formula, space group, functional, hole effective mass [m₀]
RbTa(AsO₄)₂, "C2/m, #12", ML-r2SCAN, 5.1